Estimated by a model fitted to DFT

4H-silicon carbide, vacancy-mediated tungsten diffusion on the carbon sublattice, +1 charge state | ML-estimated HSE06 | migration barrier: 4.68 eV
BAs in F-43m, N migration by the interstitial mechanism, zinc-blende, charge 0 | ML-predicted HSE06 | migration barrier: 1.55 eV
wurtzite zinc oxide, manganese hopping between interstitial positions, +4 charge state | surrogate r²SCAN | migration barrier: 1.32 eV
zincblende zinc telluride, vacancy-mediated tantalum diffusion on the zinc sublattice, -2 charge state | surrogate r²SCAN | migration barrier: 1.53 eV
monoclinic zirconia, vacancy-mediated iron diffusion on the zirconium sublattice, -3 charge state | ML-HSE06 | migration barrier: 2.91 eV
zincblende gallium phosphide, manganese hopping between interstitial positions, +3 charge state | ML-HSE06 | migration barrier: 1.15 eV